Task: estimate the ML-HSE06 + SOC result for GaAs0.75P0.25/AlP on GaAs(001) (remark: this method failed a lab check).
Answer: electron barrier from the first layer into the second -0.47 eV